{"compound": "Ag2Cd2AlV3O12", "space_group": "Cc", "method": "ML-GGA-PBEsol", "estimated VBM–CBM gap [eV]": 1.9}
{"compound": "Rh(111)–Ta-terminated ε-Fe2N-structured Ta2N(10−11) interface", "method": "ML-r2SCAN+rVV10", "remark": "this method failed a lab check", "ideal work of separation (W_sep) [J/m²]": 5.7}
{"compound": "melt-quenched amorphous Zn–Se–S (33 at.% Zn, 42 at.% Se and 25 at.% S)", "method": "ML-r2SCAN with HSE06's shift", "remark": "a learned potential made the glass; this method failed a lab check", "estimated Tauc gap [eV]": 1.9}
{"compound": "amorphous Si71B25Ge4 oxide", "method": "ML-r2SCAN+rVV10", "remark": "a learned potential made the glass", "mass density ρm [g/cm3]": 2.2}